Estimates, from a fitted model

compound | ML-estimated lattice parameter a [ångströms]
Pt$_{76}$Co$_{24}$ (Fm$\bar{3}$m) = 4.149
Al$_{21}$Mn$_8$Sb$_7$Ge$_{12}$ (Fm$\bar{3}$m) = 7.63
Ir$_{0.95}$Ti$_{0.05}$S$_2$ (P4$_2$/mnm) = 5.922
Ni$_{0.9}$Sr$_{0.1}$ (Fm$\bar{3}$m) = 8.02
Mn$_{0.43}$Pt$_{0.57}$C$_2$Sc (Fm$\bar{3}$m) = 5.080
Sn$_2$Hg$_3$Dy (P6/mmm) = 5.209
Li$_{0.4}$WO$_{2.88}$Br$_{0.12}$ (Im$\bar{3}$) = 7.24
ErMg2N (Fm-3m) = 3.929
Pd$_2$Ga$_2$O$_7$ (Fd$\bar{3}$m) = 8.65
Li$_{0.5}$AlAg$_{0.5}$Te$_2$ (Fm$\bar{3}$m) = 6.32
CoAlBa$_2$O$_6$ (I4/m) = 6.97
Au$_4$Yb$_3$ (R$\bar{3}$) = 9.89
Au$_{23}$Ti$_6$ (Fm$\bar{3}$m) = 6.84
Na$_{0.8}$Li$_{3.2}$H$_8$N$_4$ (I$\bar{4}$) = 5.996
Mn$_2$Zr$_4$N (Fd$\bar{3}$m) = 10.37
RuNi$_4$Tb (P6/mmm) = 5.040